Cr3SrSi in R-3m was studied in ML-r2SCAN, where its shear modulus equals 41 GPa.

ZnNa2GeS4 in I-4 was studied in ML-r2SCAN, where its shear modulus equals 11 GPa.

FeSc in P4332 was studied in ML-r2SCAN, where its shear modulus equals 35 GPa.

Al3Pt2Rh6Sc7CsTe2 in Pmmm was studied in ML-r2SCAN, where its shear modulus equals 34 GPa.